Machine-learning estimates, not calculations

Re incorporated on the Hf sublattice neighboring S incorporated on the O sublattice in hafnium oxide HfO<sub>2</sub> (space group Pca2<sub>1</sub>) was studied in ML-predicted hybrid DFT (HSE06) (remark: shallow levels aren't counted), where its transition level ε(-3/-4) measured from the VBM equals 5.52 eV.